Surrogate-model predictions for possibly hypothetical materials (not simulated directly):

Compound	Symmetry	Method	Estimated bandgap [eV]
MgIn2SiSb4	I-42m, #121	ML-r2SCAN meta-GGA	0.81